Values estimated by a neural network for materials that may not exist.

ML-r2SCAN+rVV10 gives the (210) surface of AlTe2 (Pa-3) a WF of 5.0 eV.

ML-r²SCAN gives the (110) facet of BaIrPdGa2 (P4/nmm, no. 129) a WF of 3.3 eV.

ML-r²SCAN gives the (10-17) surface of ZrFe3 (R-3m) a WF of 3.8 eV.

ML-r²SCAN gives the (101) surface of CsHg2P4 (I4/mmm) a WF of 3.4 eV.

ML-r²SCAN gives the (101) facet of SrMnRhP2 (I-4m2, no. 119) a WF of 4.3 eV.

ML-r²SCAN gives the (01-15) facet of CaAc3Rh4O14 (R-3m, no. 166) a WF of 4.8 eV.

ML-r²SCAN gives the (021) surface of NbPt3 (Pmmn) a WF of 5.0 eV.

ML-r²SCAN predicts that the (102) facet of YZr2Sn (P4/mmm, no. 123) has a WF of 3.6 eV.